Predictions of a model fitted to DFT for materials that may not exist (not calculations):

Calculations on the Be/6H-SiC(000-1) contact with ML-r2SCAN yield an interface energy per unit area of 2.06 J m-2.
Calculations on the (10-14) surface of CuFeO2 in R-3m with ML-r2SCAN+U yield an ionization potential of 5.12 eV.
With ML-r2SCAN, we obtain for the (100) surface plane of Rb4NdYMg4S8 in P-1, triclinic (remark: 4f levels left out) an ionization potential of 2.58 eV.
Calculations on the VNi2/c-BN(110) contact with ML-r2SCAN with HSE06 band edges (remark: this method failed a lab check) yield a barrier height ΦBn of 3.10 eV.